Rough figures, taken from calculations and perturbed at random.

For reference, the approximate HSE06 migration barrier height along [1 0 0] for migration of the gallium interstitial in HZO (HfZrO4) (#7, ordered ferroelectric, q = +3) is about 2.14 eV.
Approximate r²SCAN migration energy (E_m) for three-dimensional transport for migration of the nickel interstitial in boron arsenide (BAs) (#216, zinc-blende, q = 0): about 1.10 eV.
For the migration energy (E_m) for three-dimensional transport of migration of the beryllium interstitial in zinc telluride (ZnTe) (#216, zinc-blende, q = +2), approximate HSE06 yields 0.74 eV.
For the migration energy (E_m) for three-dimensional transport of copper-vacancy-assisted migration of copper-site nickel in copper (Cu) (#225, fcc), approximate r²SCAN yields about 1.32 eV.
Method: approximate HSE06; property: migration energy (E_m) for three-dimensional transport; structure: Al migration by the vacancy mechanism in Sc2O3 (Ia-3, bixbyite, on Sc's site, paired with a vacancy of Sc, charge -3); value: 2.1 eV.
Density functional theory with approximate HSE06 puts the (1 0 0) in-plane migration barrier for migration of the iron interstitial in zirconium dioxide (ZrO2) (#14, monoclinic, q = 0, unpaired electrons: 2) at about 2.33 eV.
For reference, the approximate r²SCAN migration energy (E_m) for three-dimensional transport for indium-vacancy-assisted migration of indium-site beryllium in indium phosphide (InP) (#216, zinc-blende, q = -4) (remark: The guest and the vacancy have formal charges of one sign, so they may repel, and be kept together only by the definition) is 2.36 eV.
The (0 0 1) in-plane migration barrier that approximate r²SCAN assigns to Ge migration by the vacancy mechanism in TaN (P-6m2, WC-type, on Ta's site, paired with a vacancy of Ta) is 3.09 eV.
This section concerns Br migration by the interstitial mechanism in SiGe (F-43m, ordered zinc-blende, charge -1), whose migration energy (E_m) for three-dimensional transport in approximate HSE06 is 1.42 eV.
The approximate r²SCAN functional places the migration energy (E_m) for three-dimensional transport for P migration by the interstitial mechanism in Al2O3 (R-3c, corundum, charge -1) at about 1.25 eV.
If approximate HSE06 is used for migration of the indium interstitial in boron nitride (BN) (#216, zinc-blende, q = +1), the resulting migration energy (E_m) for three-dimensional transport is 6.90 eV.
Question: For migration of the boron interstitial in yttrium fluoride (YF3) (#62, orthorhombic, q = -1, unpaired electrons: 2) (remark: In HSE06 the form with 0 unpaired electrons is 0.13 eV lower, and its own barrier is 1.29 eV), what is the (1 0 0) in-plane migration barrier in approximate HSE06? Answer: about 0.99 eV.
This section concerns Ru migration by the interstitial mechanism in GaAs (F-43m, zinc-blende, charge 0, unpaired electrons: 2) (remark: The search reached its limit of time before it had tried every likely hop, so a lower path is likelier than usual), whose migration energy (E_m) for three-dimensional transport in approximate r²SCAN is 1.4 eV.
Approximate r²SCAN predicts the (0 0 1) in-plane migration barrier for migration of the chlorine interstitial in boron nitride (BN) (#194, hexagonal, q = -1) to be 0.34 eV.
Note that the approximate HSE06 migration barrier height along [1 0 0] for migration of the gold interstitial in HZO (HfZrO4) (#7, ordered ferroelectric, q = -1) (remark: In r2SCAN a form with the displaced host atom further from the guest, or the host further rearranged, lies up to 0.1 eV below the lowest compact form) is 0.65 eV.
